Approximate values from a learned model (not simulated directly)

Ca3V2NiO9 (space group Pc) by ML-r2SCAN meta-GGA => G 66 GPa